Machine-learning estimates, not calculations

[surrogate r2SCAN+rVV10] niobium(110)/Zr-ended strontium zirconate (010) (orthorhombic perovskite structure) (remark: this method failed a lab check: a work of adhesion's change between two substrates): work of separation = 1.8 J m-2
[surrogate r2SCAN+rVV10] iridium(111)/yttrium disilicate (110) (thortveitite structure) (remark: this method failed a lab check: a work of adhesion's change between two substrates): work of separation = 1.1 J m-2
[surrogate r2SCAN+rVV10] lanthanum yttrium oxide (100)/lanthanum scandate (001) interface: work of separation = 2.7 J m-2
[surrogate r2SCAN+rVV10] iron platinum (100)/LaRh2(111) interface: work of separation = 3.1 J m-2
[surrogate r2SCAN+rVV10] Cmc21 MoP2(010) on P63/mmc Tm(0001): work of separation = 3.5 J m-2
[surrogate r2SCAN+rVV10] Fd-3m LaNi2(110) on Fm-3m ZrO2(110) (remark: this method failed a lab check: work of separation): work of separation = 2 J m-2
[surrogate r2SCAN+rVV10] C2/m TaSb2(10-1) on P63mc Ru7B3(10-10): work of separation = 2.7 J m-2
[surrogate r2SCAN+rVV10] nickel germanide (001)/Na2HgO2(001) interface (remark: this method failed a lab check: work of separation): work of separation = 0.6 J m-2
[surrogate r2SCAN+rVV10] Fm-3m NaBr(100) on I-4 ZnGa2Te4(100): work of separation = 0.1 J m-2
[surrogate r2SCAN+rVV10] CoPt(001)/copper gallium telluride (103) interface (remark: this method failed a lab check: work of separation): work of separation = 2.6 J m-2
[surrogate r2SCAN+rVV10] technetium(0001)/YbIn(110) interface: work of separation = 3.1 J m-2
[surrogate r2SCAN+rVV10] HfRu(100)/InGaN2(010) [wurtzite (10-10)] interface (remark: this method failed a lab check: work of separation): work of separation = 3.3 J m-2
[surrogate r2SCAN+rVV10] hafnium disilicide (021)/titanium monosilicide (210) interface: work of separation = 2.4 J m-2
[surrogate r2SCAN+rVV10] P63/mmc Ru(0001) on Pm-3m Ca3PN(110) (remark: this method failed a lab check: work of separation): work of separation = 1.3 J m-2
[surrogate r2SCAN+rVV10] I4/mmm MoSi2(001) on Pbca ZnAs(001) (remark: this method failed a lab check: work of separation): work of separation = 1.4 J m-2
[surrogate r2SCAN+rVV10] P-62m TaN(11-20) on Pm-3m PrMg(110): work of separation = 2.8 J m-2
[surrogate r2SCAN+rVV10] LaPb3(100)/tantalum(100) interface: work of separation = 2.2 J m-2
[surrogate r2SCAN+rVV10] Ti2GaC(0001)/tantalum(111) interface: work of separation = 4.1 J m-2
[surrogate r2SCAN+rVV10] titanium trialuminide (001)/LaRh(001) interface: work of separation = 3.1 J m-2
[surrogate r2SCAN+rVV10] Pt3Ge2(101)/RbHoO2(10-14) interface (remark: this method failed a lab check: work of separation): work of separation = 0.9 J m-2
[surrogate r2SCAN+rVV10] Ce(001) on ZrN(001) (rock salt structure) (remark: this method has passed no lab check, and failed one on pairs that react): work of separation = 2.5 J m-2
[surrogate r2SCAN+rVV10] Pd3S(001)/barium fluoride (110) interface (remark: this method failed a lab check: work of separation): work of separation = 0.6 J m-2
[surrogate r2SCAN+rVV10] palladium(110)/xenon(111) interface (remark: this method failed a lab check: work of separation): work of separation = 0.3 J m-2
[surrogate r2SCAN+rVV10] magnesium sulfide (100)/tin dioxide (110) interface: work of separation = 0.8 J m-2
[surrogate r2SCAN+rVV10] cadmium tin arsenide (101)/lead selenide (110) interface: work of separation = 0.6 J m-2
[surrogate r2SCAN+rVV10] mercuric iodide (001)/AlGaAs2(100) [zincblende (110)] interface: work of separation = 0.2 J m-2
[surrogate r2SCAN+rVV10] lanthanum monotelluride (100)/SrMg2N2(0001) interface (remark: this method failed a lab check: work of separation): work of separation = 0.9 J m-2
[surrogate r2SCAN+rVV10] indium monotelluride (111)/scandium monosilicide (010) interface: work of separation = 1.4 J m-2
[surrogate r2SCAN+rVV10] rhodium(001)/Ca-ended calcium stannate (010) (orthorhombic perovskite structure) (remark: this method failed a lab check: a work of adhesion's change between two substrates): work of separation = 1.4 J m-2
[surrogate r2SCAN+rVV10] Fe(110) on Ca-ended CaSnO3(010) (orthorhombic perovskite structure) (remark: this method failed a lab check: a work of adhesion's change between two substrates): work of separation = 1.2 J m-2
[surrogate r2SCAN+rVV10] magnesium chloride (0001)/HgCdTe2(112) [zincblende (110)] interface: work of separation = 0.2 J m-2
[surrogate r2SCAN+rVV10] ZrRu(110)/LiGa(111) interface: work of separation = 2.1 J m-2